hexagonal ZrNi2Cu (P63/mmc) by ML-DFT-r2SCAN => plasma frequency 3.98 eV
tetragonal Zr4CuAg (P4/mmm) by ML-DFT-r2SCAN => plasma frequency 3.33 eV